* Th$_4$Co$_{17}$Ir$_3$ (P$\bar{4}$3m, cubic), (100) facet: ML-r2SCAN average surface stress (f$_{xx}$ + f$_{yy}$)/2 (positive in tension) 1.60 N/m
* MgPO2 (R-3m): ML-r2SCAN+U ratio of bulk to shear moduli (K/G) 1.86
* Rb$_2$MgMnH$_6$ (P$\bar{3}$m1, trigonal), calculated at 300 K: ML-r2SCAN polycrystalline lattice thermal conductivity (100 nm grain size) 2.55 W/(m·K)
* Os2IrB6 (Pmmn): ML-r2SCAN interband part of Im ε(ω) at a photon energy of 0.5 eV 29.5
* Zr3TaRu2 (P4/mmm): ML-r2SCAN LSPR quality factor −ε′/ε″ (λ = 633 nm) 0.08
* ordered Ni$_3$In$_{0.5}$Al$_{0.5}$ (C222$_1$, orthorhombic): ML-r2SCAN elastic anisotropy index Aᵁ 0.94
* Mg5Zr2Ti3O15 (Pmm2): ML-r2SCAN shifted to the HSE06 gap long-wavelength birefringence 0.065
* YCo$_2$As (Pm$\bar{3}$m, cubic): ML-r2SCAN cohesive energy E$_c$ 4.45 eV per atom
* Y2V2Zn3In3Co2 (R-3m): ML-r2SCAN (ρλ)_max (worst transport axis) 45.9 ×10⁻¹⁶ Ω m²
* YCaNiGa (R3m, rhombohedral): ML-r2SCAN+rVV10 resistivity–mean free path product (ρλ) 15.0 ×10⁻¹⁶ Ω m²
* SrCaCrRuO$_6$ (P$\bar{3}$m1, trigonal): ML-r2SCAN electron density-of-states effective mass 5.2 m_e
* ZrP$_2$Se$_7$ (Fddd, orthorhombic): ML-r2SCAN+rVV10 and r2SCAN mean polar LO phonon energy 27.3 meV